Rough figures, taken from calculations and perturbed at random.

The predicted upper bound on the 3D migration barrier for interstitial Mn diffusion in θ-Al₂O₃ (q = +2, unpaired electrons: 5), using approximate DFT (r2SCAN), is 2.3 eV.
For migration of the Si(Al)–V(Al) pair in wurtzite AlN (q = -2), the upper bound on the 3D migration barrier expected from approximate DFT (r2SCAN) is about 3.75 eV.
What does approximate DFT (r2SCAN) give for the upper bound on the 3D migration barrier of interstitial Au diffusion in zircon-type ZrSiO₄ (q = -1)? 0.7 eV.
For a system consisting of S migration by the vacancy mechanism in GeO2 (P42/mnm, rutile, on O's site, paired with a vacancy of O, charge +2), the approximate DFT (r2SCAN) upper bound on the 3D migration barrier is 2.75 eV.
Within approximate DFT (r2SCAN), the upper bound on the 3D migration barrier for Br migration by the interstitial mechanism in HfO2 (P21/c, monoclinic, charge +1) comes to about 2.6 eV.
In approximate DFT (r2SCAN), the upper bound on the 3D migration barrier associated with interstitial Ru diffusion in zircon-type HfSiO₄ (q = +1, unpaired electrons: 1) (remark: If the spin changes on the way, to 3 unpaired electrons, the barrier in r2SCAN could be as low as 1.05 eV; If the spin changes on the way, to 3 unpaired electrons, the barrier in HSE06 could be as low as 1.08 eV) is about 3.4 eV.
Modelling migration of the S(O)–V(O) pair in β-Ga₂O₃ (q = +2) with approximate DFT (r2SCAN), one finds that the Em in the (1 0 0) plane (upper bound) is 3.1 eV.
The entry for Na migration by the interstitial mechanism in SiC (P63mc, 4H, charge +1) records the approximate DFT (r2SCAN) upper bound on the 3D migration barrier as about 3.72 eV.
Entry for interstitial Ta diffusion in β-Ga₂O₃ (q = +5) (remark: In r2SCAN a form with the displaced host atom further from the guest, or the host further rearranged, lies up to 0.3 eV below the lowest compact form; The r2SCAN search in 240 sites also met a path whose top is at only about 1.6 eV): approximate DFT (r2SCAN) upper bound on the 3D migration barrier = about 2.91 eV.
Applied to migration of the N(O)–V(O) pair in anatase TiO₂ (q = +1) (remark: The lowest form's or the saddle's largest moves, in the smaller cell and then in HSE06, add up to over 0.8 Å, so HSE06's value is less sure), approximate DFT (r2SCAN) gives the upper bound on the 3D migration barrier as about 2.46 eV.
In the approximate DFT (r2SCAN) description of interstitial W diffusion in ordered ferroelectric HfZrO₄ (q = +6) (remark: r2SCAN's barrier changed by -1.08 eV from the smaller supercell to the larger, so it may not be converged in the cell's size; In r2SCAN a form with the displaced host atom further from the guest, or the host further rearranged, lies up to 0.8 eV below the lowest compact form; The r2SCAN search in 96 sites also met a path whose top is at only about 2.0 eV), the Em in the (0 1 0) plane (upper bound) is about 2.8 eV.
The upper bound on the 3D migration barrier for interstitial Br diffusion in θ-Al₂O₃ (q = +1), according to approximate DFT (r2SCAN), is 3.24 eV.
